Predictions of a model fitted to DFT (not first-principles results)

When F₇LaPrRhSc (space group Fd3̄m) is calculated with ML-r²SCAN, the plasma frequency is 1.28 eV. We ran ML-r²SCAN on Rh₆ZnZr₅ (space group Immm) and found that its plasma frequency is 3.72 eV. We ran ML-r²SCAN+rVV10 on As₂Ba₃Rh₂ (space group P3) and found that its plasma frequency is 2.02 eV. We ran ML-r²SCAN on Cu₁₅Ge₅O₁₀S₄Se₆ (space group Fmm2) and found that its plasma frequency is 1.23 eV.